# Values estimated by a neural network for possibly hypothetical materials

[ML-DFT-r2SCAN] Al9GaCo15Si3Ge [C2/m]: formation energy = -0.44 eV/atom
[ML-DFT-r2SCAN] Ta2V3Ge [P6_3/mmc, no. 194], single Ge ↔ V site swap, charge: 0: energy to exchange two nearby atoms = 0.42 eV